Surrogate-model predictions

monoclinic HfO2 (P21/c), Li substituting for Hf paired with a Sr atom occupying a Hf site / ML-estimated HSE06 / neutral binding energy 1.71 eV
4H-SiC, magnesium on the silicon site next to a Li_i interstitial / ML-estimated HSE06 / binding energy (positive if they attract) (Mg_Si(0) + Li_i(+1) → Mg_Si–Li_i(+1)) 0.75 eV